# ML estimates for known or invented materials (not simulated directly)

## ZnV3O8 in P4/mmm, tetragonal
ML-HSE06 results
electronic dielectric constant: 4.29

## LuScO3 in P63/mmc, hexagonal
ML-HSE06 results
electronic dielectric constant: 3.80

## Gd2Pu2ThW3O18 in P4/n, tetragonal
ML-r2SCAN0 results
electronic dielectric constant: 4.08

## CoGe2O6 in P42/mnm
ML-PBEsol+U results
electronic dielectric constant: 8.5

## GaV4Te4Se4 in F-43m, cubic
ML-r2SCAN results
electronic dielectric permittivity εel (r2SCAN meta-GGA): 13.6

## BaSrLaTaO6 in P21, monoclinic
ML-r2SCAN results
electronic dielectric permittivity εel (r2SCAN meta-GGA): 4.19

## ZnFeGaO4 in Imma, orthorhombic
ML-HSE06, on the structure from r2SCAN results
electronic dielectric constant: 4.20

## Gd4VO4Se3 in P2/m, monoclinic
ML-r2SCAN results
electronic dielectric permittivity εel (r2SCAN meta-GGA): 6.31

## Li3LaF6 in P21/m, monoclinic
ML-r2SCAN+U and HSE06 results
electronic dielectric constant: 2.18

## Ba2PO4 in P21/c, monoclinic
ML-r2SCAN+U and HSE06 results
electronic dielectric constant: 3.11

## Na2VF6 in C2/m
ML-r2SCAN+U and HSE06 results
electronic dielectric constant: 2.12

## Mn2SbO3(PO4) in Cm, monoclinic
ML-r2SCAN+U and HSE06 results
electronic dielectric constant: 3.32

## MgMn2O4 in P42/mmc, tetragonal
ML-HSE06 results
electronic dielectric constant: 4.08

## NiAu2F8 in P21/c, monoclinic
ML-r2SCAN+U and HSE06 results
electronic dielectric constant: 2.69

## LaCdB3O7 in R3
ML-HSE06 results
electronic dielectric constant: 3.30

## Fe3Al7O14 in Cc
ML-r2SCAN+U and HSE06 results
electronic dielectric constant: 3.48

## Ca4Al6O12Te in I-43m, cubic
ML-r2SCAN results
electronic dielectric constant: 2.88

## Cs2GeW3O12 in P2/m, monoclinic
ML-r2SCAN and HSE06 results
electronic dielectric constant: 4.14

## ZnVO3 in Cmcm, orthorhombic
ML-PBEsol+U results
electronic dielectric constant: 3.99

## WTeO6 in Pn-3, cubic
ML-HSE06 results
electronic dielectric constant: 4.89

## Cs2Te4O9 in I-42d, tetragonal
ML-r2SCAN results
electronic dielectric constant: 3.83

## BaGeTeO6 in P312
ML-r2SCAN results
electronic dielectric permittivity εel (r2SCAN meta-GGA): 3.23

## Ba9Mg5Ta4Ge3N20 in C2/c, monoclinic
ML-HSE06 results
electronic dielectric constant: 5.12

## MnY2SnO6 in R3, rhombohedral
ML-HSE06 results
electronic dielectric constant: 3.84

## C11H18CdO10 in P1, triclinic
ML-HSE06 results
electronic dielectric constant: 2.44

## CaSe2 in C2/c
ML-r2SCAN and r2SCAN+rVV10 results
electronic dielectric constant: 9.1

## BaAs2O6 in P-31m, trigonal
ML-r2SCAN results
electronic dielectric constant: 3.29

## PbFe3(SbO4)(SO4)(OH)6 in R3m, rhombohedral
ML-r2SCAN+U and HSE06 results
electronic dielectric constant: 3.69

## Ag2BiPSe4 in P4332, cubic
ML-HSE06 results
electronic dielectric constant: 11.7

## Y2ZrWS8 in I-4, tetragonal
ML-r2SCAN results
electronic dielectric permittivity εel (r2SCAN meta-GGA): 9.7

## Mn2CrO4 in C2/c, monoclinic
ML-r2SCAN+U and HSE06 results
electronic dielectric constant: 4.72

## ZnCN2 in R3m, rhombohedral
ML-r2SCAN results
electronic dielectric permittivity εel (r2SCAN meta-GGA): 3.68